Estimated by a model fitted to DFT

Compound, Functional, Work of separation per unit area [J/m2]
Ge(110) on TlInSe2(211), ML-r2SCAN+rVV10, 0.79